Rough figures, taken from calculations and perturbed at random

With approximate HSE06, we obtain for the first-neighbour pair formed by Nb occupying one Hf site and Sr occupying one Hf site in monoclinic HfO2 (remark: the host may rearrange around Nb_Hf–Sr_Hf(+2); a lower state of Nb_Hf–Sr_Hf(+2) may be missing; the host may rearrange around Sr_Hf(+1)) an association energy for Nb_Hf(+1) + Sr_Hf(+1) → Nb_Hf–Sr_Hf(+2) of 0.07 eV.